Learned estimates of DFT results for known or invented materials

Within ML-r2SCAN meta-GGA, La2GaAgSn (F-43m) is found to have a TD of 215 K.

Within ML-r2SCAN meta-GGA, LaHf2N4 (No. 62) is found to have a TD of 432 K.

Pt2Al (No. 58) was studied in ML-r2SCAN meta-GGA, where its TD equals 305 K.

Hf3MoC4 (No. 166) was studied in ML-r2SCAN meta-GGA, where its TD equals 597 K.

LaPdAgSi2 (P4/nmm) was studied in ML-r2SCAN meta-GGA, where its TD equals 353 K.

Within ML-r2SCAN meta-GGA, NaInCr4S8 (F-43m) is found to have a TD of 356 K.

Within ML-r2SCAN meta-GGA, BaNi3B (No. 221) is found to have a TD of 293 K.

CuGeMo2As2O14 (No. 35) was studied in ML-r2SCAN+rVV10, where its TD equals 566 K.

Ru2PdGa3 (No. 123) was studied in ML-r2SCAN meta-GGA, where its TD equals 394 K.

Ba4Zr2Mn3H12O6 (No. 8) was studied in ML-r2SCAN meta-GGA, where its TD equals 417 K.

Cu4Sn4Li (No. 139) was studied in ML-r2SCAN meta-GGA, where its TD equals 224 K.

La2Pt3CuGa4 (P-4m2) was studied in ML-r2SCAN meta-GGA, where its TD equals 172 K.

Ca3Zn2Sn (No. 65) was studied in ML-r2SCAN meta-GGA, where its TD equals 275 K.

AlTi7N8 (No. 225) was studied in ML-r2SCAN meta-GGA, where its TD equals 966 K.

Within ML-r2SCAN meta-GGA, SrGd2PtO5 (No. 127) is found to have a TD of 327 K.

MgTi3V5Co16RuO2 (No. 1) was studied in ML-r2SCAN+U, where its TD equals 492 K.